Estimates for ideal, clean interfaces

Q: What does estimated r2SCAN+rVV10 give for rubidium calcium fluoride (110) on cesium bromide (110)?
A: The work of separation is 0.61 J/m².

Q: What does estimated r2SCAN+rVV10 give for Cmcm ScSi(111) on P6/mmm HfB2(0001)?
A: The work of separation is 3.84 J/m².

Q: What does estimated r2SCAN+rVV10 give for iron(110) on Cr₅B₃(101)?
A: The work of separation is 5.41 J/m².

Task: estimate the estimated r2SCAN+rVV10 result for germanium(110) on silver indium sulfide (110).
Answer: work of separation 1.57 J/m²

Q: What does estimated r2SCAN+rVV10 give for P42/mnm IrO2(101) on Fd-3m YRh2(111)?
A: The work of separation is 4.6 J/m².

Q: What does estimated r2SCAN+rVV10 give for YPd₃(100) on diplatinum silicide (100)?
A: The work of separation is 3.23 J/m².

Task: estimate the estimated r2SCAN+rVV10 result for Pd₁₃Te₃(100) on barium selenide (100) (remark: this method failed a lab check: work of separation).
Answer: work of separation 1.23 J/m²

Task: estimate the estimated r2SCAN+rVV10 result for the zirconium carbide (001) (rock salt type)/zirconium(0001) interface (remark: this method has passed no lab check, and failed one on pairs that react).
Answer: work of separation 3.04 J/m²

Q: What does estimated r2SCAN+rVV10 give for the V-ended trivanadium silicide (111) (A15 type)/iridium(111) interface (remark: this method has passed no lab check, and failed one on pairs that react)?
A: The work of separation is 5.44 J/m².

Q: What does estimated r2SCAN+rVV10 give for silicon(110) on Ag₂BaS₂(0001)?
A: The work of separation is 1.18 J/m².

Task: estimate the estimated r2SCAN+rVV10 result for thallium hexachloroplatinate (111) on rubidium telluride (111).
Answer: work of separation 0.31 J/m²

Task: estimate the estimated r2SCAN+rVV10 result for Ni₃Sn₄(100) on vanadium(110).
Answer: work of separation 3.69 J/m²

Q: What does estimated r2SCAN+rVV10 give for ThIr₅(0001) on V₃S(101)?
A: The work of separation is 5.11 J/m².

Q: What does estimated r2SCAN+rVV10 give for lanthanum bismuthide (100) on TiRe(100)?
A: The work of separation is 2.32 J/m².

Q: What does estimated r2SCAN+rVV10 give for P4/mmm TiAlN2(001) [rock salt (100)] on Fm-3m Al(110)?
A: The work of separation is 1.54 J/m².

Task: estimate the estimated r2SCAN+rVV10 result for molybdenum(100) on YGe(001).
Answer: work of separation 3.25 J/m²

Task: estimate the estimated r2SCAN+rVV10 result for SrAs(101̄0) on MgRh₂O₄(110).
Answer: work of separation 3.47 J/m²

Q: What does estimated r2SCAN+rVV10 give for niobium arsenide (001) on yttrium monosilicide (010)?
A: The work of separation is 2.59 J/m².

Q: What does estimated r2SCAN+rVV10 give for nickel antimonide (101̄1) on nickel diantimonide (101)?
A: The work of separation is 1.87 J/m².

Task: estimate the estimated r2SCAN+rVV10 result for Im-3m Na(110) on R-3c AlF3(10-14) (remark: this method failed a lab check: work of separation).
Answer: work of separation 0.92 J/m²

Task: estimate the estimated r2SCAN+rVV10 result for zirconium monotelluride (101̄0) on hafnium diboride (0001).
Answer: work of separation 2.63 J/m²

Task: estimate the estimated r2SCAN+rVV10 result for Fm-3m Ag(110) on Cc Cu2GeSe3(010) (remark: this method failed a lab check: work of separation).
Answer: work of separation 1.22 J/m²

Q: What does estimated r2SCAN+rVV10 give for thorium monoselenide (100) on Cu₂SnTe₃(010)?
A: The work of separation is 1 J/m².

Q: What does estimated r2SCAN+rVV10 give for iron(100) on thallium(III) fluoride (101) (remark: this method failed a lab check: work of separation)?
A: The work of separation is 3.28 J/m².

Q: What does estimated r2SCAN+rVV10 give for ErMg(110) on Ti₃AlN(100)?
A: The work of separation is 2.44 J/m².

Q: What does estimated r2SCAN+rVV10 give for TmAu(110) on chromium(111)?
A: The work of separation is 2.72 J/m².

Q: What does estimated r2SCAN+rVV10 give for hexagonal niobium nitride (101̄0) on potassium lutetium sulfide (101̄1) (remark: this method failed a lab check: work of separation)?
A: The work of separation is 0.41 J/m².

Q: What does estimated r2SCAN+rVV10 give for tantalum(V) nitride (110) on tungsten diselenide (0001)?
A: The work of separation is 0.49 J/m².

Task: estimate the estimated r2SCAN+rVV10 result for zirconium dihydride (101) on MnIr(101).
Answer: work of separation 2.89 J/m²

Q: What does estimated r2SCAN+rVV10 give for LaPt₂(111) on zinc aluminate (111) (remark: this method failed a lab check: work of separation)?
A: The work of separation is 3.87 J/m².

Task: estimate the estimated r2SCAN+rVV10 result for LaGa₂(0001) on Nb₃Te₄(101̄0).
Answer: work of separation 1.64 J/m²

Task: estimate the estimated r2SCAN+rVV10 result for BaAg₂(112) on silicon carbide (110) (F4̄3m) (remark: this method failed a lab check: work of separation).
Answer: work of separation 1.88 J/m²